- AlPS4 (aluminum thiophosphate) (space group P-42c), bromine on the sulfur site (Br_S), in the growth regime where the defect forms most readily: ML-r2SCAN+rVV10 with HSE06 band edges (remark: further charges may be stable) defect formation energy with EF halfway between the VBM and CBM 1.8 eV
- YSc3O6 (space group Ia-3), chlorine on the oxygen site (Cl_O), in the growth regime where the defect forms most readily: ML-r2SCAN with HSE06 band edges (remark: further charges may be stable) defect formation energy with EF halfway between the VBM and CBM 0.4 eV
- Cd5OS4 (space group I-4m2), sodium on the cadmium site (Na_Cd), in the growth regime where the defect forms most readily: ML-r2SCAN with HSE06 band edges (remark: further charges may be stable) defect formation energy with EF halfway between the VBM and CBM 1.7 eV
- Ag6GeO4(SO4) (space group I41/amd), iron on the germanium site (Fe_Ge): an ML model of the study of a defect (r2SCAN, against HSE06's band edges) (remark: further charges may be stable) ΔEf of the defect at midgap under optimal growth conditions for its formation 1.1 eV
- Rb2Ag4S3 (space group C2/m), strontium on the silver site (Sr_Ag), in the growth regime where the defect forms most readily: ML-r2SCAN with HSE06 band edges (remark: further charges may be stable) defect formation energy with EF halfway between the VBM and CBM 1.4 eV
- BaTa6O16 (space group Amm2), Ti on Ta's site: an ML model of the study of a defect (r2SCAN, against HSE06's band edges, with one trapped carrier's self-interaction removed) (remark: further charges may be stable) ΔEf of the defect at midgap under optimal growth conditions for its formation 0.4 eV
- Cs2V2Se2SO3 (space group P1), interstitial V, in the growth that favours it most: ML-r2SCAN with HSE06 band edges (remark: further charges may be stable) defect formation energy with EF halfway between the VBM and CBM 1.8 eV
- NaGaO2 (sodium gallate) (space group R-3m), tin on the gallium site (Sn_Ga): an ML model of the study of a defect (r2SCAN+rVV10, against HSE06's band edges) (remark: further charges may be stable) ΔEf of the defect at midgap under optimal growth conditions for its formation -0.3 eV
- Sr2Hf3S8 (space group C2/m), native hafnium interstitial (Hf_i), in the growth regime where the defect forms most readily: ML-r2SCAN+rVV10 with HSE06 band edges (remark: further charges may be stable) defect formation energy with EF halfway between the VBM and CBM -1.2 eV
- ZnGaPS (space group R3m), P vacancy, in the growth that favours it most: ML-r2SCAN with HSE06 band edges (remark: further charges may be stable) defect formation energy with EF halfway between the VBM and CBM 2.6 eV
- SrLa2O4 (space group Fd-3m), oxygen monovacancy (V_O), in the growth regime where the defect forms most readily: ML-r2SCAN with HSE06 band edges (remark: further charges may be stable) defect formation energy with EF halfway between the VBM and CBM -1.0 eV
- YSc3Se6 (space group P21/m), nitrogen on the selenium site (N_Se), in the growth regime where the defect forms most readily: ML-r2SCAN with HSE06 band edges (remark: further charges may be stable) defect formation energy with EF halfway between the VBM and CBM 1.3 eV